| compound | space group | case | functional | remark | result |
|---|---|---|---|---|---|
| TiAl3 (001) contact on Y2MoO6 (010) | - | - | ML-r2SCAN+rVV10 with HSE06 band edges | this method failed a lab check | Schottky barrier height for electrons 0.30 eV |
| (10-10)-oriented Co6TmGe6 surface | P6/mmm | - | ML-DFT (PBEsol) | - | surface energy σ 1.77 J m-2 |
| Sn in Pd at 750 K | - | - | ML-r2SCAN meta-GGA | - | free energy of grain boundary segregation -0.23 eV |
| C6H4N2O7 | P21 | - | ML-HSE06 hybrid DFT | - | estimated energy gap 3.30 eV |
| amorphous strontium silicon aluminum oxide (Sr0.53Si0.36Al0.11O1.415) | - | - | ML-r2SCAN+rVV10 | a learned potential made the glass | formation energy -3.25 eV/atom |
| LaTi4S8 | R-3m | (10-17) surface | ML-r2SCAN+rVV10 | - | surface energy σ 0.61 J m-2 |
| BiK2S3 | C2/m | - | ML-r2SCAN meta-GGA | - | estimated energy gap 0.90 eV |
| amorphous magnesium tantalum oxide (Mg0.74Ta0.26O1.39) | - | - | an ML model of a learned potential | - | ρ_mass 4.98 g/cm³ |